BaRu₂O₆ in Pbam, No. 55; ML-r2SCAN and HSE06; static relative permittivity 42.8
BaGaAlAs₂Se in Pmn2₁, No. 31, (010) surface; ML-r²SCAN; E_vac − E_VBM 3.20 eV